Estimates, from a fitted model

For each compound: ML-estimated band gap [electron volts]; ML-estimated volume per atom [Å³]; ML-estimated formation enthalpy [eV/atom]; ML-estimated highest phonon frequency [cm^-1]; ML-estimated polycrystalline bulk modulus [gigapascals]
CsHS, 4.5, 27.2, -0.93, 2217, 14.0
Er2.99Sc0.01CoGaS7, 1.6, 20.0, -1.71, 406, 74
Li0.6Ag0.4BiSe2 (lithium silver bismuth selenide), 0.50, 24.8, -0.52, 231, 46.8
ErScCuSe3 (erbium scandium copper selenide), 1.2, 21.5, -1.59, 236, 61
TaNbAg6S8, 2.2, 23.8, -0.53, 425, 31.5
KDyBi2Se5 (potassium dysprosium bismuth selenide), 0.79, 28.8, -1.00, 186, 36.8
Ba3V2ZnS9 (barium vanadium zinc sulfide), 1.2, 24.6, -1.55, 489, 40.5
Cs2 Ge3 Hg1 Te8, 1.1, 37.0, -0.42, 263, 15.5
Cs4 Ge1 Pt8 S14, 1.6, 25.0, -0.71, 423, 30.8
BiBr0.96Cl0.04O, 2.8, 20.7, -1.20, 488, 43.2
Ag1 Bi1 S1 Te1, 0.31, 25.9, -0.25, 228, 53
YAlTe3 (yttrium aluminum telluride), 1.4, 33.1, -1.11, 331, 26.0
InP0.69Sb0.31, 0.8, 27.8, -0.27, 312, 61
GdTmO3 (gadolinium thulium oxide), 5.8, 14.01, -3.87, 624, 151
Cr0.5RuW0.5O5 (chromium ruthenium tungsten oxide) (space group C2/c), 0.58, 13.32, -1.52, 960, 76
O4 S4 Yb4 Zr1, 2.0, 16.77, -2.93, 520, 106